A machine-learned model estimated all of the following values to approximate the stated functional; they are not calculations or measurements. Some random noise has been added.

Applied to the first-neighbour pair formed by Hf on the Al sublattice and one W atom in an interstitial position in AlN (P63mc), surrogate HSE06 gives the binding energy (energy released when two neutral defects form a neutral pair) as 0.5 eV.
In this work, the pair binding energy (energy of the isolated neutral defects minus that of the neutral pair) for a single Zr interstitial directly beside the Ru-on-C substitution in C at the surrogate HSE06 level is 4.1 eV.
The surrogate HSE06 value of the defect binding energy (pair and separate parts all uncharged, positive means bound) for zinc-blende ZnS containing an empty Zn lattice site and one P atom in place of a host S atom as nearest neighbours is 0.8 eV.
The surrogate HSE06 number for the binding energy (cost of moving the two defects far apart, all species neutral) of the centre in monolayer MoTe2 resulting from the capture of one Sc atom adsorbed on the sheet by a vacant Te site is about 2.3 eV.
The neutral binding energy (referenced to the two isolated neutral defects, positive if pairing is favoured) for a single Sb atom replacing O paired with a single Ti interstitial at nearest-neighbour distance in GeO2 (P42/mnm), according to surrogate HSE06, is 0.4 eV.
The binding energy (cost of moving the two defects far apart, all species neutral) obtained with surrogate HSE06 for substitutional As on the S site and Se occupying one S site in adjacent positions in the monolayer WS2 lattice is 0.6 eV.
[surrogate HSE06] The defect-pair binding energy (all species neutral, positive for attraction) for BeO with an interstitial Ag atom sitting right next to an interstitial H atom is 1.64 eV.
For reference, the surrogate HSE06 pair binding energy for monoclinic ZrO2 with Ru at an interstitial site sitting right next to an interstitial Au atom (remark: all defects neutral) is 2.5 eV.
The surrogate HSE06 value of the binding energy for the Fe_In substitutional defect adjacent to an extra Nb atom between lattice sites in In0.5Ga0.5As, with In and Ga in alternate (001) planes (the real alloy is mostly random) (remark: all defects neutral) is 1.9 eV.
For reference, the surrogate HSE06 binding energy (drop in energy from two distant neutral defects to one neutral pair) for vanadium occupying one N site and Cd on the N sublattice in adjacent positions in the orthorhombic Si2N2O lattice is 1.1 eV.
Using surrogate HSE06, we find that the binding energy (drop in energy from two distant neutral defects to one neutral pair) for one Zn atom in place of a host Mo atom directly beside one H atom in place of a host S atom in MoS2 (P63/mmc) is 1.2 eV.
Note that the surrogate HSE06 binding energy (cost of moving the two defects far apart, all species neutral) for Mn at an interstitial site immediately neighbouring a vacancy on the O sublattice in β-Ga2O3 is 2.0 eV.
